Estimates, from a fitted model

Columns: ML-estimated volume per atom [Å³]; ML-estimated bulk modulus [gigapascals]; ML-estimated indentation hardness [gigapascals]; ML-estimated Debye temperature [K]; ML-estimated formation enthalpy [eV/atom]
LuGa2Ge3, 19.51, 74, 3.69, 270, -0.36
Ta₇B₈Co₃, 10.77, 298, 29.0, 560, -0.73
Cs2LiMo3BiO12, 17.51, 33.8, 2.89, 230, -2.05
Na₅GeP₃, 22.9, 29.7, 2.99, 320, -0.51
KIn₂Se₃H, 26.8, 21.3, 1.28, 160, -0.69
Tl₄Cs₆ClO₆Tb, 28.3, 25.0, 1.40, 140, -1.61
NaC₂O₂Br₂H₄I, 17.62, 10.8, 1.04, 180, -0.74
Rb₂OsP₄O₂, 22.6, 29.4, 4.43, 220, -1.06
Sr₂Al₂H₂F₁₀O, 11.46, 58, 3.11, 410, -3.50
BaAg₂Ge₀.₇Sn₀.₃S₄, 23.9, 44.2, 1.93, 210, -0.90
MgNa₂SnTe₄, 30.8, 20.2, 0.99, 160, -0.76
CaGe2Ru2, 18.10, 107, 5.4, 310, -0.52
CsNa₂(AlH₄)₃, 14.81, 13.2, 1.49, 310, -0.24
TaH₆C₂Br₃S₂, 17.00, 10.1, 1.27, 160, -0.46
Li0.2Zr2Na0.8ZnF11, 13.90, 45.3, 3.52, 340, -3.61
CdH₁₀C₆O₂, 9.79, 10.4, 1.45, 260, -0.24
Ca₂YMo₂AsO₁₂, 12.78, 102, 4.94, 400, -2.64
Ca2FeAlAsO3, 13.69, 103, 6.9, 430, -2.47
Ba₂NbWO₆ (C2/m, No. 12), 13.61, 168, 9.9, 420, -2.89
Rb₂Fe₂H₈P₄Cl₂O₁₃ (Fdd2, No. 43), 13.13, 36.2, 2.74, 340, -1.72
Li₂CaH₄(SeO₅)₂, 10.80, 42.5, 2.39, 390, -1.54
Cs₃Cu₈S₆, 20.9, 39.9, 1.25, 210, -0.62
ClF₅, 14.99, 8.1, 0.70, 180, -0.71
Sm₄O₃N₂, 16.12, 125, 9.9, 340, -2.88